Surrogate-model predictions

| Formula | Theory | Remark | W_sep [J/m^2] |
|---|---|---|---|
| FeB-type ZrGe(001) grown on monoclinic HfS3(001) | ML-estimated r²SCAN+rVV10 | this method failed a lab check: work of separation | 0.99 |
| tetragonal SnO(001) grown on orthorhombic YCuS2(101) | ML-estimated r²SCAN+rVV10 | - | 0.53 |
| Ibam V6Si5(010) on Pm-3m YbIn(100) | ML-estimated r²SCAN+rVV10 | - | 2.6 |
| Fd-3m YRh2(111) on R-3m Ba2PCl(01-12) | ML-estimated r²SCAN+rVV10 | this method failed a lab check: work of separation | 1.84 |
| cubic ZrRu(110) grown on double perovskite Ca3WO6(010) | ML-estimated r²SCAN+rVV10 | this method failed a lab check: work of separation | 2.24 |
| R-3c CaCO3(10-11) on C2/m NiPS3(001) | ML-estimated r²SCAN+rVV10 | - | 0.34 |
| cubic YB6(111) grown on trigonal Ti3O(0001) | ML-estimated r²SCAN+rVV10 | - | 4.04 |
| cubic Fe(110) grown on rhombohedral CuAlO2(01-12) | ML-estimated r²SCAN+rVV10 | this method failed a lab check: work of separation | 1.57 |
| tetragonal Ti2N(111) grown on cubic LaMg(100) | ML-estimated r²SCAN+rVV10 | - | 2.19 |
| rutile IrO2(110) grown on tetragonal MnAl(001) | ML-estimated r²SCAN+rVV10 | - | 4.34 |
| fcc Pt(111) grown on cubic ZrIr3(111) | ML-estimated r²SCAN+rVV10 | - | 5.21 |
| paraelectric BaAl2O4(0001) grown on hexagonal Nd2O3(0001) | ML-estimated r²SCAN+rVV10 | - | 1.72 |
| cubic HfW2(110) grown on rhombohedral AgScO2(01-12) | ML-estimated r²SCAN+rVV10 | this method failed a lab check: work of separation | 2.64 |
| fcc Rh(100) grown on cubic BaTe(100) | ML-estimated r²SCAN+rVV10 | this method failed a lab check: work of separation | 1.72 |
| cubic Ir(111) grown on tetragonal Co2B(101) | ML-estimated r²SCAN+rVV10 | - | 5.29 |
| cubic ScS(100) grown on hexagonal Zr5Si3(10-10) | ML-estimated r²SCAN+rVV10 | - | 1.93 |
| fcc Pt(111) grown on L12 CuAu3(100) | ML-estimated r²SCAN+rVV10 | - | 3.58 |
| fcc Au(110) grown on cubic ScSe(100) | ML-estimated r²SCAN+rVV10 | - | 1.81 |
| bct Pa(101) grown on hexagonal YCu5(11-21) | ML-estimated r²SCAN+rVV10 | - | 3.5 |
| α-Ta(110) grown on hexagonal Si3N4(11-20) | ML-estimated r²SCAN+rVV10 | this method failed a lab check: work of separation | 3.52 |
| monoclinic InTaO4(110) grown on antifluorite K2S(110) | ML-estimated r²SCAN+rVV10 | - | 1.29 |
| α-Al(111) grown on tetragonal SrNb4O6(001) | ML-estimated r²SCAN+rVV10 | - | 0.94 |
| Tl(0001)–tetragonal zirconia-structured ZrO2(001) interface | ML-estimated r²SCAN+rVV10 | this method failed a lab check: a work of adhesion's change between two substrates | 0.47 |
| In(101)–Ta-terminated tungsten carbide-structured TaN(10−11) interface | ML-estimated r²SCAN+rVV10 | this method has passed no lab check, and failed one on pairs that react | 2.84 |
| tetragonal SrGa4(101) grown on tetragonal CuInSe2(101) | ML-estimated r²SCAN+rVV10 | this method failed a lab check: work of separation | 1.25 |
| Fm-3m TaC(100) on R-3m Y2C(0001) | ML-estimated r²SCAN+rVV10 | - | 2.62 |
| Au(001) on Na2O(110) (antifluorite structure) | ML-estimated r²SCAN+rVV10 | this method failed a lab check: a work of adhesion's change between two substrates | 1.12 |
| tetragonal Zr3Te(110) grown on fcc Pt(100) | ML-estimated r²SCAN+rVV10 | - | 6.19 |
| P63/mmc C(0001) on Fd-3m ZrW2(111) | ML-estimated r²SCAN+rVV10 | - | 1.52 |
| hexagonal Hf(10-11) grown on L10 NbIr(100) | ML-estimated r²SCAN+rVV10 | - | 5.8 |
| orthorhombic Y4C5(010) grown on scheelite-type CaZnF4(112) | ML-estimated r²SCAN+rVV10 | this method failed a lab check: work of separation | 1.72 |
| tetragonal InGaAs2(100) [zincblende (110)] grown on orthorhombic TlF(001) | ML-estimated r²SCAN+rVV10 | - | 0.4 |